Rough figures, taken from calculations and perturbed at random.

In the case of Na in an interfacial interstitial site of the Si0.5Ge0.5/Si(111) heterostructure (2D concentration of 1.95×10¹⁴ atoms per cm²) (remark: the alloy is an ordered stand-in), the segregation energy (from the interior of Si) from approximate HSE06 is about -0.3 eV.
Method: approximate r²SCAN; property: segregation energy (from the interior of Si0.5Ge0.5); structure: Te in place of Ge or Si at the interface of Si0.5Ge0.5 on Si(001) (1.69×10¹⁴ per cm²) (remark: the alloy is an ordered stand-in); value: -0.1 eV.
Checked the approximate r²SCAN segregation energy (from the interior of Si0.5Ge0.5) for the Si0.5Ge0.5/Si(111) heterostructure with an interfacial Ge or Si atom replaced by Tl (2D concentration of 1.95×10¹⁴ atoms per cm²) (remark: the alloy is an ordered stand-in) and got about 0.00 eV.
If you need the segregation energy (from the interior of Al0.5Ga0.5As) for O_As at the Al0.5Ga0.5As/GaAs(001) interface (2D concentration of 0.78×10¹⁴ atoms per cm²), approximate r²SCAN gives about 0.0 eV.
What does approximate r²SCAN give for the segregation energy (from the interior of Si) of H as an interstitial at the interface of Si0.5Ge0.5 on Si(111) (1.95×10¹⁴ per cm²) (remark: the alloy is an ordered stand-in)? about 0.06 eV.
Going by approximate r²SCAN, the segregation energy (from the interior of GaN) for interstitial F at the In0.25Ga0.75N/GaN(0001) interface (2D concentration of 0.95×10¹⁴ atoms per cm²) should be about -0.57 eV.
In approximate r²SCAN, the segregation energy (from the interior of Ge) associated with O in an interfacial interstitial site of the Si0.5Ge0.5/Ge(001) heterostructure (2D concentration of 0.78×10¹⁴ atoms per cm²) (remark: the alloy is an ordered stand-in) is about -1.9 eV.
At the approximate r²SCAN level, the segregation energy (from the interior of Ge) for the Ge/Si0.25Ge0.75(001) heterojunction with an interfacial Ge or Si atom replaced by Tl (2D concentration of 0.79×10¹⁴ atoms per cm²) (remark: the alloy is an ordered stand-in) is 0.1 eV.
Our approximate HSE06 estimate of the segregation energy (from the interior of GaN) for Te in place of N at the interface of Al0.25Ga0.75N on GaN(0001) (2.85×10¹⁴ per cm²) is -0.1 eV.
Using approximate HSE06, we find that the segregation energy (from the interior of Si) for Bi in place of Ge or Si at the interface of Si0.5Ge0.5 on Si(110) (1.19×10¹⁴ per cm²) (remark: the alloy is an ordered stand-in) is 0.05 eV.
Applied to the Si0.5Ge0.5/Si(001) heterostructure with an interfacial Ge or Si atom replaced by P (2D concentration of 0.84×10¹⁴ atoms per cm²) (remark: the alloy is an ordered stand-in), approximate r²SCAN gives the segregation energy (from the interior of Si0.5Ge0.5) as -0.07 eV.
Our approximate r²SCAN estimate of the segregation energy (from the interior of In0.5Ga0.5As) for S_As or S_P at the In0.5Ga0.5As/InP(001) interface (2D concentration of 0.72×10¹⁴ atoms per cm²) is -0.1 eV.
Property: segregation energy (from the interior of GaAs); system: Fe in place of Al or Ga at the interface of AlAs on GaAs(001) (1.56×10¹⁴ per cm²); approximate HSE06 value: about 0.03 eV.
